# A fitted model's guesses for known or invented materials (not first-principles results)

ML-r2SCAN+rVV10 run on Cs2Rb2BeAs2 [R-3m, no. 166] finished: E_f = -0.5 eV per atom
ML-DFT (r2SCAN) run on CsScO(SO4) [P-1] finished: E_f = -2.5 eV per atom